## C₂₀H₂₄ [R-3]
ML-r2SCAN+rVV10 results
hole eff. mass: 4.6 mₑ

## strontium iron selenide Sr₄Fe₄Se₁₁ [P-42m]
ML-r2SCAN+U results
hole eff. mass: 2.17 mₑ

## K2Li2TiS4 [P42/mcm]
ML-HSE06 with spin-orbit coupling where it matters, averaged at 300 K, over all directions results
HSE06 mean hole effective mass mh*: 1.25 mₑ

## potassium plutonium chloride KPuCl₅ [C2/c]
ML-r2SCAN+U+rVV10 results
hole eff. mass: 6.4 mₑ

## Sr₂Cu₃B₄O₁₁ [P2/c]
ML-DFT (r2SCAN) results
hole eff. mass: 8.2 mₑ

## CaLaSrNbO₆ [Cmm2]
ML-DFT (r2SCAN) results
hole eff. mass: 3.6 mₑ

## KTaV2O8 [Pnma]
ML-DFT (r2SCAN) results
hole eff. mass: 7.0 mₑ

## Cs₆TaSn₄O₄F₁₃ [P2₁]
ML-DFT (r2SCAN) results
hole eff. mass: 3.4 mₑ

## K₂MnSn₂IrS₈ [C2]
ML-r2SCAN+rVV10 results
hole eff. mass: 3.15 mₑ

## Na2HPO4·H2O [P-1]
ML-DFT (r2SCAN) results
hole eff. mass: 20.2 mₑ

## rubidium thallium indium chloride Rb₃Tl₂InCl₆ [C2/m]
ML-r2SCAN+rVV10 results
hole eff. mass: 4.8 mₑ

## Cs₂NaPBr₆ [Fm-3m]
ML-r2SCAN+rVV10 results
hole eff. mass: 1.88 mₑ